Machine-learning estimates, not calculations

ML-r²SCAN+rVV10 predicts that K3Sb(10-10) (P63/mmc) grown on BaPdS2(110) (Cmcm) has a work of separation (WoS) of 0.7 J/m2.
ML-r²SCAN+rVV10 gives Cmcm YSi(001) on Pm-3m TlBr(110) (remark: this method failed a lab check: work of separation) a work of separation (WoS) of 0.94 J/m2.
ML-r²SCAN+rVV10 gives Pd2B(010) (Pnnm) grown on Sr2Nb2O7(010) (Cmc21) (remark: this method failed a lab check: work of separation) a work of separation (WoS) of 0.75 J/m2.
ML-r²SCAN+rVV10 predicts that Ag(001)/β-YF3-structured YF3(111) (remark: this method failed a lab check: a work of adhesion's change between two substrates) has an interfacial cleavage energy of 0.48 J/m2.
ML-r²SCAN+rVV10 predicts that Co2AlSi2(11-20) (P-3m1) grown on Ba3As2O8(01-12) (R-3m) (remark: this method failed a lab check: work of separation) has a work of separation (WoS) of 0.78 J/m2.
ML-r²SCAN+rVV10 predicts that Cu2GeTe3(101) (Imm2) grown on Zr2Se(010) (Pnnm) has a work of separation (WoS) of 2.06 J/m2.
ML-r²SCAN+rVV10 predicts that HfTe3(001) (P21/m) grown on NiPS3(001) (C2/m) (remark: this method failed a lab check: work of separation) has a work of separation (WoS) of 0.29 J/m2.
ML-r²SCAN+rVV10 predicts that R-3m CsICl2(11-20) on Immm Sr2PdO3(001) has a work of separation (WoS) of 0.43 J/m2.
ML-r²SCAN+rVV10 predicts that CoAl(110) (Pm-3m) grown on Pr2O2Te(101) (I4/mmm) (remark: this method failed a lab check: work of separation) has a work of separation (WoS) of 0.95 J/m2.
ML-r²SCAN+rVV10 predicts that Tc(0001) (P63/mmc) grown on Y2C3(110) (I-43d) has a work of separation (WoS) of 2.73 J/m2.
ML-r²SCAN+rVV10 predicts that Pm-3m ScPt(110) on Pm-3m Cu3Au(110) has a work of separation (WoS) of 2.88 J/m2.
ML-r²SCAN+rVV10 gives Fm-3m Cu(100) on P-6m2 TaN(11-20) a work of separation (WoS) of 3.1 J/m2.
ML-r²SCAN+rVV10 gives MnIr(101) (P4/mmm) grown on La10Si8O3(10-10) (P6/mmm) a work of separation (WoS) of 2.78 J/m2.
ML-r²SCAN+rVV10 predicts that Ti(0001)/SiO2(110) (rutile type) (remark: this method failed a lab check: a work of adhesion's change between two substrates) has an interfacial cleavage energy of 2.5 J/m2.
ML-r²SCAN+rVV10 gives Hf3Si2(111) (P4/mbm) grown on CuAl2(101) (I4/mcm) a work of separation (WoS) of 3.1 J/m2.
ML-r²SCAN+rVV10 gives Imm2 Cu2GeTe3(010) on Fm-3m SnF3(111) (remark: this method failed a lab check: work of separation) a work of separation (WoS) of 0.2 J/m2.
ML-r²SCAN+rVV10 predicts that MnGa(001) (P4/mmm) grown on TaS2(0001) (P63/mmc) has a work of separation (WoS) of 2.37 J/m2.
ML-r²SCAN+rVV10 predicts that Ba(110)/CuAl2-structured Mo2B(101) (remark: this method has passed no lab check, and failed one on pairs that react) has an interfacial cleavage energy of 2.06 J/m2.
ML-r²SCAN+rVV10 predicts that TiAl3(101) (I4/mmm) grown on KAuO2(001) (Pmmm) (remark: this method failed a lab check: work of separation) has a work of separation (WoS) of 0.49 J/m2.
ML-r²SCAN+rVV10 predicts that TaNi2(001) (I4/mmm) grown on Ti(0001) (P63/mmc) has a work of separation (WoS) of 4.81 J/m2.
ML-r²SCAN+rVV10 predicts that LuIr2(111) (Fd-3m) grown on Ta3AlC2(0001) (P63/mmc) has a work of separation (WoS) of 5.82 J/m2.
ML-r²SCAN+rVV10 predicts that K2Se3(110) (Cmc21) grown on ZnS(10-10) (P63mc) [4H polytype] has a work of separation (WoS) of 0.41 J/m2.
ML-r²SCAN+rVV10 gives Ca4Al6O13(100) (I-43m) grown on ZrCoBi(100) (F-43m) a work of separation (WoS) of 1.24 J/m2.
ML-r²SCAN+rVV10 predicts that P6/mmm LaCu2(10-11) on P63/mmc AlTi4N3(0001) has a work of separation (WoS) of 3.13 J/m2.
ML-r²SCAN+rVV10 gives ZnAl2Te4(100) (I-4) grown on LiBr(100) (Fm-3m) a work of separation (WoS) of 0.15 J/m2.
ML-r²SCAN+rVV10 predicts that Sr2Nb2O7(010) (Cmc21) grown on Ag2SO4(011) (Fddd) has a work of separation (WoS) of 0.84 J/m2.
ML-r²SCAN+rVV10 predicts that Fdd2 PdF4(100) on Cmc21 Si2N2O(100) has a work of separation (WoS) of 3.37 J/m2.
ML-r²SCAN+rVV10 predicts that LaRu2(100) (Fd-3m) grown on MnPt(001) (P4/mmm) has a work of separation (WoS) of 3.93 J/m2.
ML-r²SCAN+rVV10 predicts that Hf(0001)/anti-CdI2-structured Ta2C(0001) (remark: this method has passed no lab check, and failed one on pairs that react) has an interfacial cleavage energy of 4.77 J/m2.
ML-r²SCAN+rVV10 predicts that ZrMo2(100) (Fd-3m) grown on FeS2(100) (Pa-3) (remark: this method failed a lab check: work of separation) has a work of separation (WoS) of 3.87 J/m2.
ML-r²SCAN+rVV10 predicts that Co(100) (Fm-3m) grown on TaAs2(10-1) (C2/m) has a work of separation (WoS) of 2.62 J/m2.
ML-r²SCAN+rVV10 gives Pm-3m PrMg(110) on Pm-3m YbIn(110) a work of separation (WoS) of 2 J/m2.